Learned estimates of DFT results for real and hypothetical materials (not first-principles results):

compound & space group & method & remark & result \\
\hline
TiSnO4 & Pnna & ML-r²SCANh & - & static relative permittivity 29.6 \\
Mo4Pt2Sc2Si & #221 & ML-r²SCAN & - & electron-phonon resistivity at 300 K 59 μΩ·cm \\
monolayer BiOI in contact with As(0001) & - & ML-r²SCAN+rVV10 with HSE06 band edges & this method failed a lab check & Φ_Bn -0.18 eV \\
MgMnN2(211) slab & #82 & ML-r²SCAN+rVV10 & - & work function Φ 4.20 eV \\
a-(Y2O3)0.274(MgO)0.459(SiO2)0.268 & - & an ML model of a learned potential & - & ρ 4.04 g cm⁻³ \\
F6SSr & #4 & ML-HSE06 & - & predicted energy band gap 6.39 eV \\
O in Ag at 800 K & - & ML-r²SCAN & - & grain boundary segregation free energy -0.33 eV \\
tetragonal YSi2(001) contact on monoclinic Al2O3(100) & - & ML-r²SCAN+rVV10 with HSE06 band edges & this method failed a lab check & Φ_Bn 2.82 eV \\
F14RaSc4 & #13 & ML-HSE06 & - & predicted energy band gap 8.49 eV \\
CdGeN2 & #122 & ML-r²SCAN+rVV10 & - & r2SCAN-BTE orientationally averaged lattice thermal conductivity at 300 K in the isotopically pure limit 28.7 W/m·K \\
tetragonal MoSi2(101) contact on trigonal Nd2O2S(0001) & - & ML-r²SCAN+rVV10 with HSE06 band edges & this method failed a lab check; 4f levels left out & Φ_Bn 1.13 eV \\
a-(Nb2O5)0.379(TiO2)0.621 & - & ML-r²SCAN with HSE06's shift & a learned potential made the glass; this method failed a lab check & predicted optical band gap (Tauc) 4.08 eV \\